Estimated by a model fitted to DFT

Formula  Method  Remark  Result
LaPt2(110) on top of ZrIr3(100)  surrogate r2SCAN+rVV10  -  separation work 3.68 J m-2
CaMg2N2(0001) on top of tetragonal HfO2(101)  surrogate r2SCAN+rVV10  -  separation work 1.84 J m-2
Pmn21 Ag3PSe4(010) on R-3m RbErS2(0001)  surrogate r2SCAN+rVV10  -  separation work 0.35 J m-2
HoTl(100) on top of GaSe(0001) (P6_3/mmc)  surrogate r2SCAN+rVV10  this method failed a lab check: work of separation  separation work 1.27 J m-2
Pt2Si(100) on top of MoO3(100)  surrogate r2SCAN+rVV10  this method failed a lab check: work of separation  separation work 0.65 J m-2
Na(110) on top of MoGe2(001)  surrogate r2SCAN+rVV10  -  separation work 1.56 J m-2
P4/mmm FePd(001) on P-4m2 InGaSb2(001) [zincblende (100)]  surrogate r2SCAN+rVV10  this method failed a lab check: work of separation  separation work 2.66 J m-2
P21/c Co2Al9(001) on Fd-3m PrMg2(100)  surrogate r2SCAN+rVV10  -  separation work 2.72 J m-2
LaSn3(110) on top of NbGa3(112)  surrogate r2SCAN+rVV10  -  separation work 1.64 J m-2
Pnnm InS(100) on I-42d CaGeN2(001)  surrogate r2SCAN+rVV10  -  separation work 1.04 J m-2
BaNb7O9(001) on top of cubic C(111)  surrogate r2SCAN+rVV10  this method failed a lab check: work of separation  separation work 2.96 J m-2
Si(111) on top of RbHoO2(10-11)  surrogate r2SCAN+rVV10  -  separation work 1.27 J m-2
P63mc AlN(11-20) on Pcca BiGaO3(010)  surrogate r2SCAN+rVV10  -  separation work 1.39 J m-2
Ti3AlN(100) on top of WC(10-10)  surrogate r2SCAN+rVV10  -  separation work 5.2 J m-2
ZrSiS(001) on top of Co2B(110)  surrogate r2SCAN+rVV10  -  separation work 2.33 J m-2
film of Rh(111) on tungsten carbide-type TaN(10−10)  surrogate r2SCAN+rVV10  this method has passed no lab check, and failed one on pairs that react  ideal work of separation (W_sep) 2.84 J m-2
NiS(10-11) on top of CuAu(001)  surrogate r2SCAN+rVV10  -  separation work 2.41 J m-2
TiAl(110) on top of Nb3Al2C(110)  surrogate r2SCAN+rVV10  -  separation work 3.46 J m-2
hexagonal MoTe2(0001) on top of CaPtO3(010)  surrogate r2SCAN+rVV10  -  separation work 0.68 J m-2
Pm-3m AuZn(111) on P63/mmc Cr2AlC(0001)  surrogate r2SCAN+rVV10  -  separation work 3.72 J m-2
CuSe2(101) on top of PrPt2(100)  surrogate r2SCAN+rVV10  -  separation work 2.72 J m-2
Pm-3m ZrRu(100) on Pnma Sb2Se3(100)  surrogate r2SCAN+rVV10  this method failed a lab check: work of separation  separation work 3.23 J m-2
NaBr(110) on top of Cu2SiS3(010)  surrogate r2SCAN+rVV10  -  separation work 0.32 J m-2
MgPd(110) on top of Ti2AlN(0001)  surrogate r2SCAN+rVV10  -  separation work 3.67 J m-2